Surrogate-model predictions

Calculations on an A15 Nb3Au(100)/cubic LaRh2(110) stack with ML-r2SCAN+rVV10 yield a work per unit area to separate the interface into two free surfaces of 4 J/m^2. Calculations on Al(001) on HfSi(111) (FeB structure) with ML-r2SCAN+rVV10 (remark: this method has passed no lab check, and failed one on pairs that react) yield a reversible work per unit area to separate the interface into two free surfaces of 2.44 J/m^2. With ML-r2SCAN+rVV10, we obtain for P63/mmc Hf(10-10) on I4/mmm WSi2(110) a work per unit area to separate the interface into two free surfaces of 4.12 J/m^2. With ML-r2SCAN+rVV10, we obtain for a cubic YZn(100)/orthorhombic BaI2(100) stack (remark: this method failed a lab check: work of separation) a work per unit area to separate the interface into two free surfaces of 0.66 J/m^2. Calculations on a CaCu5-type YCo5(10-10)/PbFCl-type NdOCl(001) stack with ML-r2SCAN+rVV10 (remark: this method failed a lab check: work of separation) yield a work per unit area to separate the interface into two free surfaces of 0.77 J/m^2. With ML-r2SCAN+rVV10, we obtain for a cubic LaPd3(111)/cubic Rb2PtCl6(100) stack (remark: this method failed a lab check: work of separation) a work per unit area to separate the interface into two free surfaces of 0.61 J/m^2. Calculations on the TaN(001) (rock salt structure)/Ga(010) interface with ML-r2SCAN+rVV10 (remark: this method has passed no lab check, and failed one on pairs that react) yield a reversible work per unit area to separate the interface into two free surfaces of 1.83 J/m^2. Calculations on a rhombohedral Y6WO12(11-20)/cubic CrN(100) stack with ML-r2SCAN+rVV10 yield a work per unit area to separate the interface into two free surfaces of 1.24 J/m^2. With ML-r2SCAN+rVV10, we obtain for a fcc Rh(110)/cubic Nb3Sn(111) stack a work per unit area to separate the interface into two free surfaces of 5.65 J/m^2. With ML-r2SCAN+rVV10, we obtain for Fd-3m HfMo2(111) on Pn-3m SiC2N4(111) (remark: this method failed a lab check: work of separation) a work per unit area to separate the interface into two free surfaces of 2.29 J/m^2. With ML-r2SCAN+rVV10, we obtain for a tetragonal Hf2Ge(101)/orthorhombic CaCl2(100) stack (remark: this method failed a lab check: work of separation) a work per unit area to separate the interface into two free surfaces of 0.65 J/m^2. Calculations on an antiperovskite Ti3AlN(110)/cubic YZn(110) stack with ML-r2SCAN+rVV10 yield a work per unit area to separate the interface into two free surfaces of 3.02 J/m^2.